# Neural-network predictions for possibly hypothetical materials (not calculations)

ML-r2SCAN+rVV10 with HSE06 band edges gives P4/mbm Nb3B2(100) on F-43m BeSe(110) (remark: this method failed a lab check) a Φ_Bn of 1.35 eV.
ML-r2SCAN+rVV10 with HSE06 band edges predicts that orthorhombic PtSi(101) deposited on cubic ScF₃(110) (remark: this method failed a lab check) has a Φ_Bn of 2.49 eV.
ML-r2SCAN+rVV10 with HSE06 band edges gives hexagonal Cd(0001) deposited on trigonal Pr₂O₂Se(0001) (remark: this method failed a lab check; 4f levels left out) a Φ_Bn of 1.22 eV.
ML-r2SCAN+rVV10 with HSE06 band edges gives Fm-3m HoTe(100) on I-42d SiO2(101) (remark: this method failed a lab check; 4f levels left out) a Φ_Bn of 2.43 eV.
ML-r2SCAN+rVV10 with HSE06 band edges gives orthorhombic W₂C(101) deposited on tetragonal AgGaSe₂(101) (remark: this method failed a lab check) a Φ_Bn of 0.37 eV.
ML-r2SCAN+rVV10 with HSE06 band edges gives tetragonal Fe₂B(101) deposited on cubic GaP(100) (remark: this method failed a lab check) a Φ_Bn of 1.50 eV.
ML-r2SCAN+rVV10 with HSE06 band edges predicts that pyrite-type PdSb₂(110) deposited on rhombohedral CdCl₂(0001) (remark: this method failed a lab check) has a Φ_Bn of 0.58 eV.
ML-r2SCAN+rVV10 with HSE06 band edges gives NaTl-type LiGa(110) deposited on tetragonal SnO₂(101) (remark: this method failed a lab check) a Φ_Bn of -0.25 eV.
ML-r2SCAN+rVV10 with HSE06 band edges predicts that tetragonal Zr₂Si(101) deposited on monoclinic LaTaO₄(100) (remark: this method failed a lab check) has a Φ_Bn of 0.45 eV.
ML-r2SCAN+rVV10 with HSE06 band edges predicts that P42/mnm IrO2(110) on Fm-3m MgO(100), fit 2 (remark: this method failed a lab check) has a Φ_Bn of 4.50 eV.
ML-r2SCAN+rVV10 with HSE06 band edges predicts that cubic FeRh(110) deposited on orthorhombic As₂O₅(101) (remark: this method failed a lab check) has a Φ_Bn of 0.44 eV.
ML-r2SCAN+rVV10 with HSE06 band edges gives P63/mmc Cd(0001) on Fd-3m La2Sn2O7(100) (remark: this method failed a lab check) a Φ_Bn of 1.26 eV.